Machine-learning estimates, not calculations

{"formula": "R-3m Ba2NF(0001) on P63/mmc MoSe2(0001)", "xc": "surrogate r2SCAN+rVV10", "work of separation [J/m²]": 0.37}
{"formula": "stannite Cu₂CdGeTe₄(001) grown on cubic CdS(110)", "xc": "surrogate r2SCAN+rVV10", "work of separation [J/m²]": 0.52}
{"formula": "trigonal TiTe₂(0001) grown on tetragonal CuGaSe₂(101)", "xc": "surrogate r2SCAN+rVV10", "remark": "this method failed a lab check: work of separation", "work of separation [J/m²]": 0.28}
{"formula": "Im-3m Cs(110) on Fm-3m Pt(111)", "xc": "surrogate r2SCAN+rVV10", "work of separation [J/m²]": 1.58}
{"formula": "hexagonal Tc(10-10) grown on hexagonal LaSeF(10-10)", "xc": "surrogate r2SCAN+rVV10", "remark": "this method failed a lab check: work of separation", "work of separation [J/m²]": 0.73}
{"formula": "post-perovskite CaPtO₃(001) grown on hexagonal Sc₂O₂S(0001)", "xc": "surrogate r2SCAN+rVV10", "work of separation [J/m²]": 1.06}
{"formula": "α-Ga(100) grown on orthorhombic TiSi(001)", "xc": "surrogate r2SCAN+rVV10", "work of separation [J/m²]": 1.95}
{"formula": "Pm-3m BaMoO3(100) on Pm-3m LaPd3(110)", "xc": "surrogate r2SCAN+rVV10", "work of separation [J/m²]": 2.17}
{"formula": "A15 Cr₃Si(100) grown on tetragonal Mn₂Au(001)", "xc": "surrogate r2SCAN+rVV10", "work of separation [J/m²]": 4.53}
{"formula": "bcc W(111) grown on monoclinic NiPS₃(001)", "xc": "surrogate r2SCAN+rVV10", "remark": "this method failed a lab check: work of separation", "work of separation [J/m²]": 2.58}
{"formula": "cubic Ir(111) grown on cubic ZrMo₂(111)", "xc": "surrogate r2SCAN+rVV10", "work of separation [J/m²]": 6.24}
{"formula": "fcc Pb(111) grown on rutile RuO₂(110)", "xc": "surrogate r2SCAN+rVV10", "work of separation [J/m²]": 1.45}
{"formula": "P-4m2 AlInP2(100) [zincblende (110)] on I4/mmm Sr2ZnN2(001)", "xc": "surrogate r2SCAN+rVV10", "work of separation [J/m²]": 1}
{"formula": "hexagonal AuSn(0001) grown on B2 ErMg(110)", "xc": "surrogate r2SCAN+rVV10", "work of separation [J/m²]": 2.87}
{"formula": "hexagonal ZrB₂(11-20) grown on rhombohedral PrAlO₃(01-12)", "xc": "surrogate r2SCAN+rVV10", "remark": "this method failed a lab check: work of separation", "work of separation [J/m²]": 2.13}
{"formula": "rhombohedral KYS₂(10-14) grown on tetragonal Ba₂CaWO₆(110)", "xc": "surrogate r2SCAN+rVV10", "work of separation [J/m²]": 1.27}